Machine-learning estimates, not calculations

TiAl(101) on Na2O(111) (antifluorite structure) by surrogate r2SCAN+rVV10 (remark: this method failed a lab check: a work of adhesion's change between two substrates) -> work of interfacial separation per unit area 0.5 J m⁻²